Estimates for ideal, clean interfaces

When Ta (110) grown on CuAlTe2 (110) is calculated with ML-estimated r²SCAN+rVV10 (remark: this method failed a lab check: work of separation), the separation work is 2.31 J/m^2. When Ga (100) grown on PrHg (100) is calculated with ML-estimated r²SCAN+rVV10, the separation work is 2.44 J/m^2. We ran ML-estimated r²SCAN+rVV10 on the interface between Hf (0001) and tungsten carbide-structured MoC (10−11) (remark: this method has passed no lab check, and failed one on pairs that react) and found that its ideal work of separation (W_sep) is 4.57 J/m^2. When CaZn2P2 (0001) grown on PtS2 (0001) is calculated with ML-estimated r²SCAN+rVV10, the separation work is 0.45 J/m^2. We ran ML-estimated r²SCAN+rVV10 on Pd3S (001) grown on CoSi (100) and found that its separation work is 3.09 J/m^2. We ran ML-estimated r²SCAN+rVV10 on Ti (10-10) grown on CoO (100) (remark: this method failed a lab check: work of separation) and found that its separation work is 2.77 J/m^2. We ran ML-estimated r²SCAN+rVV10 on Na (110) grown on SrMg2Sb2 (0001) (remark: this method failed a lab check: work of separation) and found that its separation work is 0.46 J/m^2. We ran ML-estimated r²SCAN+rVV10 on Ta2Si (101) grown on Cu (100) and found that its separation work is 3.87 J/m^2. We ran ML-estimated r²SCAN+rVV10 on MgPd (110) grown on CsBr (110) (remark: this method failed a lab check: work of separation) and found that its separation work is 0.46 J/m^2. We ran ML-estimated r²SCAN+rVV10 on Cu2GeTe3 (010) grown on LaYO3 (100) (remark: this method failed a lab check: work of separation) and found that its separation work is 0.95 J/m^2. We ran ML-estimated r²SCAN+rVV10 on SiC (110) [F-43m] grown on Cs2TeCl6 (110) and found that its separation work is 0.66 J/m^2. We ran ML-estimated r²SCAN+rVV10 on ScRh3 (110) grown on HgF2 (110) (remark: this method failed a lab check: work of separation) and found that its separation work is 3.3 J/m^2. When CaMg2Bi2 (10-11) grown on K2Se (110) is calculated with ML-estimated r²SCAN+rVV10, the separation work is 0.63 J/m^2. We ran ML-estimated r²SCAN+rVV10 on WN (10-10) grown on IrGe4 (10-11) and found that its separation work is 0.84 J/m^2. We ran ML-estimated r²SCAN+rVV10 on AlP (111)B grown on PbTi3O7 (001) and found that its separation work is 0.91 J/m^2. When NiS (11-20) grown on LaOF (001) is calculated with ML-estimated r²SCAN+rVV10 (remark: this method failed a lab check: work of separation), the separation work is 0.66 J/m^2. When Pm-3m ScPd3(100) on P63/mmc Ru(10-10) is calculated with ML-estimated r²SCAN+rVV10, the separation work is 4.42 J/m^2. When TaMoN (001) grown on LiOH (001) is calculated with ML-estimated r²SCAN+rVV10 (remark: this method failed a lab check: work of separation), the separation work is 0.62 J/m^2. When TaO2 (110) grown on SrSn2As2 (0001) is calculated with ML-estimated r²SCAN+rVV10, the separation work is 0.6 J/m^2. We ran ML-estimated r²SCAN+rVV10 on Ir (100) grown on Mo (100) and found that its separation work is 5.99 J/m^2. We ran ML-estimated r²SCAN+rVV10 on YB4 (100) grown on BaH2 (001) (remark: this method failed a lab check: work of separation) and found that its separation work is 2.5 J/m^2. We ran ML-estimated r²SCAN+rVV10 on the interface between Sc (0001) and MgB-terminated aluminium diboride-structured MgB2 (10−14) (remark: this method has passed no lab check, and failed one on pairs that react) and found that its ideal work of separation (W_sep) is 3.19 J/m^2. We ran ML-estimated r²SCAN+rVV10 on CoGa (111) grown on ZrSi2 (001) and found that its separation work is 4.14 J/m^2. We ran ML-estimated r²SCAN+rVV10 on FePt (101) grown on Zr5Te6 (10-11) and found that its separation work is 1.43 J/m^2.